According to an ML model of a dielectric-dependent hybrid+SOC, the junction between β-Al0.25In0.25Ga1.5O3 and β-Al1.25In0.5Ga0.25O3, coherently strained to (001)-oriented β-Al0.5In0.25Ga1.25O3 (remark: this method failed a lab check) has a valence band offset (β-Al0.25In0.25Ga1.5O3 relative to β-Al1.25In0.5Ga0.25O3) of 0.2 eV.